{"formula": "ZnSiGaInOx glass (Zn:Si:Ga:In = 49:23:21:7)", "xc": "ML-DFT (r2SCAN)", "remark": "a learned potential made the glass", "dielectric constant κ (static)": 10.2}
{"formula": "NbTaTiSiOx glass (Nb:Ta:Ti:Si = 69:13:11:7)", "xc": "ML-DFT (r2SCAN)", "remark": "a learned potential made the glass", "dielectric constant κ (static)": 21.4}